Estimated by a model fitted to DFT

Th(110) [Fm-3m]/Cu2CdSnTe4(001) [I-42m] / ML-r²SCAN+rVV10 (remark: this method failed a lab check: work of separation) / separation work: 2.28 J/m²